{"formula": "BiCa4In", "sg": "P4/mmm", "xc": "ML-r2SCAN+rVV10", "remark": "without LO-TO splitting", "highest-frequency Γ mode without LO–TO splitting [1/cm]": 200}
{"formula": "Lu3Si5/AlGaN2(10-10) contact", "xc": "ML-DFT-r2SCAN", "interface energy [J m⁻²]": 0.2}
{"formula": "MnMoNb3O12Sr", "sg": "P-1", "xc": "ML-r2SCAN+U and HSE06", "clamped-ion dielectric permittivity ε(∞)": 4.7}
{"formula": "Cd7Cs4MgP12Zn8", "sg": "P-1", "xc": "ML-DFT-HSE06", "estimated bandgap energy [eV]": 1.3}
{"formula": "Sc3Si2PdRu2Rh", "sg": "R3", "xc": "ML-DFT-r2SCAN", "estimated bandgap energy [eV]": 0.0}
{"formula": "non-crystalline WGeSe (atomic ratio W:Ge:Se = 56:13:31)", "xc": "ML-DFT-r2SCAN", "remark": "a learned potential made the glass", "static dielectric constant": 17}
{"formula": "a-CoFeNb (atomic ratio Co:Fe:Nb = 67:19:14)", "xc": "ML-DFT-r2SCAN", "remark": "a learned potential made the glass", "gravimetric density [g/cm³]": 8.7}
{"formula": "SrCu4Br12", "sg": "Im-3", "xc": "ML-DFT-r2SCAN", "shear modulus G [GPa]": 9}
{"formula": "BeCaO5Y2", "sg": "P21/c", "xc": "ML-DFT-r2SCAN", "bulk modulus [GPa]": 150}
{"formula": "hexagonal La(0001)/zinc-blende AlSb(100) junction", "xc": "ML-r2SCAN+rVV10", "remark": "this method failed a lab check", "ideal work of separation (W_sep) [J m⁻²]": 2.2}
{"formula": "Bi(0001)/LiTaO3(10−10) stack", "xc": "ML-r2SCAN+rVV10", "remark": "this method failed a lab check", "separation work [J m⁻²]": 0.3}
{"formula": "AgInRb4Sb2", "sg": "C2/m", "xc": "ML-r2SCAN+rVV10", "effective mass of electrons [m0]": 0.5}
{"formula": "As5La2LiMg3Zn", "sg": "P-1", "xc": "ML-r2SCAN+rVV10", "isotopically pure average lattice thermal conductivity at room temperature (r2SCAN, BTE) [W/(m K)]": 2.3}
{"formula": "Ag0.5K0.5TaO3/LaGaO3 grown on Ca0.5Pb0.5Zr0.5Sn0.5O3(001)", "xc": "an ML model of a dielectric-dependent hybrid with spin–orbit coupling", "remark": "this method failed a lab check", "valence band offset (K0.5Ag0.5TaO3 relative to LaGaO3) [eV]": 0.2}
{"formula": "copper(II) hexafluorosilicate", "sg": "C2/m", "xc": "ML-DFT-r2SCAN", "mh [m0]": 19}
{"formula": "Ge2P2S7 (001) surface", "sg": "P-1", "xc": "ML-DFT-r2SCAN", "E_vac − E_VBM [eV]": 6.5}
{"formula": "2L-TiTeSe4", "xc": "ML-r2SCAN+rVV10", "remark": "this method failed a lab check", "work of adhesion (Wad) [J m⁻²]": 0.29}
{"formula": "trigonal SnS2(0001)/cubic GaN(110) heterojunction", "xc": "ML-r2SCAN+rVV10 with HSE06 band edges", "valence band offset (SnS2 relative to GaN) [eV]": -0.8}
{"formula": "non-crystalline SiN0.25 (ρ = 2.479 g/cm³)", "xc": "ML-r2SCAN+rVV10", "remark": "a learned potential made the glass", "ΔEf [eV per atom]": -0.1}
{"formula": "Ta(110)/β-silicon nitride-structured Si3N4(10−10) stack", "xc": "ML-r2SCAN+rVV10 with HSE06 band edges", "electron injection barrier [eV]": 3.0}
{"formula": "non-crystalline Ti30Hf3.3O66.7", "xc": "ML-r2SCAN+rVV10", "remark": "a learned potential made the glass", "ΔEf [eV per atom]": -3.3}
{"formula": "Cs3Li6P5Zn", "sg": "Pmmn", "xc": "ML-r2SCAN+rVV10", "effective mass of electrons [m0]": 0.7}
{"formula": "As2S3", "sg": "P-1", "xc": "ML-DFT-HSE06", "estimated bandgap energy [eV]": 2.6}
{"formula": "Cu3Pd10Sm4TaTi6", "sg": "Pmmn", "xc": "ML-DFT-r2SCAN", "bulk modulus [GPa]": 127}
{"formula": "AgCsGeP4Zn", "sg": "I-4", "xc": "ML-r2SCAN+rVV10", "estimated bandgap energy [eV]": 1.1}
{"formula": "Te9Au10Se3", "sg": "C2/m", "xc": "ML-r2SCAN+D4", "shear modulus G [GPa]": 11}
{"formula": "1L-MoTe2/Ag(111) interface", "xc": "ML-r2SCAN+rVV10", "unrelaxed W_sep [J m⁻²]": 0.8}
{"formula": "Bi2Sr4Te", "sg": "I-42d", "xc": "ML-DFT-r2SCAN", "remark": "without LO-TO splitting", "highest-frequency Γ mode without LO–TO splitting [1/cm]": 142}
{"formula": "Ge6NNb10", "sg": "P-31m", "xc": "ML-DFT-r2SCAN", "heat of formation [eV per atom]": -0.6}
{"formula": "InK3Se3 (001) surface", "sg": "C2/m", "xc": "ML-r2SCAN+rVV10", "E_vac − E_VBM [eV]": 4.5}
{"formula": "ZrNb2Pb", "sg": "P42/mmc", "case": "(001) surface", "xc": "ML-DFT-r2SCAN", "work function [eV]": 3.7}
{"formula": "PbC6P2H18Cl4 (10-1) surface", "sg": "P21/c", "xc": "ML-r2SCAN+rVV10", "surface energy [J m⁻²]": 0.2}